ML-HSE06 predicts that triclinic KTl₃Ag₂Ni₄O₁₀ (P1̄, no. 2) has an estimated band gap of 1.04 eV. ML-G0W0 with spin-orbit coupling predicts that monoclinic Zr₃P₆O₁₇F₈ (P2₁/m, no. 11) has an estimated band gap of 8.40 eV. ML-HSE06 predicts that monoclinic Mg₃SbO₆ (C2/m, no. 12) has an estimated band gap of 0.20 eV. ML-HSE06 predicts that rhombohedral HAsO₃ (metaarsenic acid) (R3c, no. 161) has an estimated band gap of 3.90 eV. an ML model of an optimally tuned hybrid with spin-orbit coupling predicts that cubic ordered CaMg₁.₂Zn₁.₈Te₄ (P4̄3m, no. 215) has an estimated band gap of 2.79 eV. ML-DD-r²SCANH with spin-orbit coupling gives monoclinic Lu₈O₁₁ (Cc, no. 9) an estimated band gap of 2.60 eV. ML-HSE06 gives monoclinic RbNbO₂F₂ (Cc, no. 9) an estimated band gap of 4.32 eV. ML-HSE06 gives hexagonal KO₃ (potassium ozonide) (P6₃/mmc, no. 194) an estimated band gap of 2.35 eV. ML-HSE06 predicts that cubic MgV₂S₄ (Fd3̄m, no. 227) has an estimated band gap of 1.51 eV. ML-HSE06 predicts that CsRbLi4Nb2O8 (I-42m) has an estimated band gap of 6.22 eV. ML-GW (G0W0@r²SCAN) predicts that orthorhombic SiTe₃ (Pnma, no. 62) has an estimated band gap of 0.94 eV. ML-HSE06 gives rhombohedral YSc(BO₃)₂ (R3̄, no. 148) an estimated band gap of 6.60 eV.